Surrogate-model predictions

interface between Pt(001) and Y-terminated YB2(11−21) by ML-estimated r2SCAN+rVV10 (remark: this method has passed no lab check, and failed one on pairs that react) -> work of separation W_sep 4.15 J/m2
hexagonal LaGa2(0001)/trigonal MgI2(01-11) by ML-estimated r2SCAN+rVV10 (remark: this method failed a lab check: work of separation) -> work of separation W_sep 1.01 J/m2
P4/mbm V3B2(110) on Im-3m Ta(110) by ML-estimated r2SCAN+rVV10 -> work of separation W_sep 6.19 J/m2
monoclinic ZnV2O6(10-1)/TiO2(101) (P4_2/mnm) by ML-estimated r2SCAN+rVV10 -> work of separation W_sep 0.74 J/m2
perovskite Ti3AlN(100)/orthorhombic KAuO2(010) by ML-estimated r2SCAN+rVV10 (remark: this method failed a lab check: work of separation) -> work of separation W_sep 0.32 J/m2
cubic LaSe(100)/cubic ZnGa2O4(100) by ML-estimated r2SCAN+rVV10 (remark: this method failed a lab check: work of separation) -> work of separation W_sep 2.83 J/m2
Pmmn Ag3Sn(001) on I4/mmm ZrH2(101) by ML-estimated r2SCAN+rVV10 -> work of separation W_sep 1.56 J/m2
cubic Laves phase LuIr2(100)/Co2Si-type Ni2Ge(100) by ML-estimated r2SCAN+rVV10 -> work of separation W_sep 3.79 J/m2
NiAs-type RhTe(10-10)/bct In(001) by ML-estimated r2SCAN+rVV10 -> work of separation W_sep 1.25 J/m2
Imm2 Cu2GeTe3(010) on Pm-3m LaSn3(110) by ML-estimated r2SCAN+rVV10 -> work of separation W_sep 1.03 J/m2
hexagonal Ru(0001)/tetragonal V8N(100) by ML-estimated r2SCAN+rVV10 -> work of separation W_sep 5.98 J/m2
Fm-3m ScS(100) on Pm-3m TiRu(111) by ML-estimated r2SCAN+rVV10 -> work of separation W_sep 2.79 J/m2